# Machine-learning estimates

- BPS4 (boron thiophosphate) (I222), Si(B) defect: ML-r2SCAN+rVV10 with HSE06 band edges (remark: further charges may be stable) transition level above valence band (0/-1) 2.3 eV
- CsV8Se8S (P-1), T = 300 K: ML-DFT-r2SCAN isotopically pure lattice thermal conductivity 2.4 W/(m K)
- BaHf0.75Ti0.25O3/SrHfO3 interface, strained to BiInO3 (001): an ML model of a dielectric-dependent hybrid with spin–orbit coupling (remark: this method failed a lab check) hole barrier from the first layer into the second 0.3 eV
- La4CuSe3 (P2/c), (111) facet: ML-r2SCAN+rVV10 work function 2.7 eV